Estimated by a model fitted to DFT

Formula & Functional & Remark & Ideal work of separation (W$_{sep}$) [J/m²] \\
\hline
BaSi$_{2}$O$_{5}$(100) (Pnma) with a Ru$_{7}$B$_{3}$(10-10) (P6$_{3}$mc) overlayer & ML-estimated r2SCAN+rVV10 & this method failed a lab check: work of separation & 1.3 \\
KF(100) (Fm-3m) with a V$_{3}$Si(100) (Pm-3n) overlayer & ML-estimated r2SCAN+rVV10 & this method failed a lab check: work of separation & 0.6 \\